Calculated results with some random noise added

rhombohedral LaAlO3 [R-3c], substitutional Hf on the Al sublattice paired with a missing O atom / approximate HSE06 / CBM-referenced depth of ε(+1/0) 0.47 eV
wurtzite GaN [P63mc], C_N-F_i pair / approximate HSE06 (remark: C_N–F_i can rearrange into a lower defect) / 0/-2 thermodynamic level below the CBM 1.21 eV
hexagonal La2O3, Y-on-La substitution directly beside N occupying one O site / approximate HSE06 (remark: the host may rearrange around N_O–Y_La(+4); the host may rearrange around N_O–Y_La(+3)) / distance of the +4/+3 level below the conduction band 4.08 eV